A fitted model's guesses.

Q: What does ML-DFT-HSE06 give for YGe3N5(11-1) (space group C2, monoclinic) (from the bulk band edges)?
A: The ionization potential (IP) is 6.12 eV.

Task: estimate the ML-DFT-HSE06 result for Ca3CuNbO6(11-1) (space group C2/c, monoclinic) (from the bulk band edges).
Answer: ionization potential (IP) 4.23 eV

Task: estimate the ML-DFT-HSE06 result for the (11-20) surface of SrKO3 (space group P63/mmc) (from the bulk band edges).
Answer: ionization potential (IP) 4.87 eV

Q: What does ML-DFT-r2SCAN give for CsBiTe2(21-30) (space group P6_3/mmc, hexagonal) (from the bulk band edges)?
A: The ionization potential (IP) is 4.49 eV.

Q: What does ML-DFT-HSE06 give for CsSmSiS4(001) (space group P2_12_12_1, orthorhombic) (from the bulk band edges) (remark: 4f levels left out)?
A: The ionization potential (IP) is 4.46 eV.

Q: What does ML-DFT-r2SCAN give for magnesium bismuthide(201) (space group Ia-3, cubic) (from the bulk band edges)?
A: The ionization potential (IP) is 4.48 eV.

Task: estimate the ML-DFT-HSE06 result for BeSr5O6(111) (space group C2/m, monoclinic) (from the bulk band edges).
Answer: ionization potential (IP) 4.24 eV

Q: What does ML-DFT-r2SCAN give for neodymium metaborate(011) (space group Ibam, orthorhombic) (from the bulk band edges) (remark: 4f levels left out)?
A: The ionization potential (IP) is 7.47 eV.

Q: What does ML-DFT-r2SCAN give for CdBiO3(010) (space group P2_1/c, monoclinic) (from the bulk band edges)?
A: The ionization potential (IP) is 5.49 eV.

Task: estimate the ML-DFT-r2SCAN result for Al4Ni5B2O14(110) (space group Cc, monoclinic) (from the bulk band edges).
Answer: ionization potential (IP) 5.98 eV

Task: estimate the ML-DFT-HSE06 result for the (100) surface of SrCa3F8 (space group Pm-3m) (from the bulk band edges).
Answer: ionization potential (IP) 8.76 eV

Task: estimate the ML-DFT-r2SCAN result for the (10-12) surface of Y3Ti3Bi4As3O24 (space group P-31c) (from the bulk band edges).
Answer: ionization potential (IP) 6.36 eV